ML estimates for known or invented materials (not simulated directly):

With ML-DFT-r2SCAN, we obtain for Sr2Mg2Os3RuO12 [#166] an estimated band gap of 0.0 eV.